Calculated results with some random noise added

Formula  Space group  System  Method  Remark  Result
diamond (C)  -  S_C–V_C complex  approximate DFT-HSE06  at or just beyond a band edge in HSE06  transition level above valence band (+1/0) -0.4 eV
cubic BN  -  Be_B–V_N complex  approximate DFT-HSE06  -  transition level above valence band (+1/0) 1.21 eV
diamond-cubic Ge  Fd-3m  Sb on Ge's site next to Si on Ge's site  approximate DFT-HSE06  -  binding energy (positive if they attract) (Fermi level at the conduction band's bottom) -0.01 eV
gallium phosphide (GaP)  -  Si_Ga–Zn_Ga complex  approximate DFT-HSE06  -  binding energy (positive if they attract) (between neutral defects) 2.47 eV
cubic Y2O3  No. 206  Hf_Y–Si_Y complex  approximate DFT-HSE06  -  binding energy (positive if they attract) (between neutral defects) 1.1 eV
monoclinic hafnium zirconium oxide (HfZrO4)  No. 7  C_O–V_O complex, modeled as an ordered alloy  approximate DFT-HSE06  -  binding energy (positive if they attract) (C_O(+1) + v_O(+2) → C_O–v_O(+3)) 0.99 eV
baddeleyite-type HfO2  -  Ca_Hf–N_O complex  approximate DFT-HSE06  -  transition level above valence band (+3/+2) 1.18 eV
4H-SiC  No. 186  Al_Si–H_i complex  approximate DFT-HSE06  -  transition level above valence band (0/-2) 3.1 eV
magnesium oxide (MgO)  -  Ti_Mg–H_i complex  approximate DFT-HSE06  -  transition level above valence band (+1/0) 4.2 eV
bixbyite In2O3  Ia-3  C on O's site next to interstitial H  approximate DFT-HSE06  C_O–H_i(+7) may not be converged; C_O(+6) may not be converged  binding energy (positive if they attract) (Fermi level at the host's own trapped hole's level) -1.69 eV
rutile TiO2  -  Al_Ti–Mg_Ti complex  approximate DFT-HSE06  sensitive to the host's soft mode; the host may rearrange around Al_Ti–Mg_Ti(+1)  binding energy (positive if they attract) (Fermi level at the host's own trapped hole's level) 0.63 eV
titanium nitride (TiN)  -  V_N-mediated O_N diffusion  approximate DFT-r2SCAN  -  migration barrier (in all three dimensions) 3.44 eV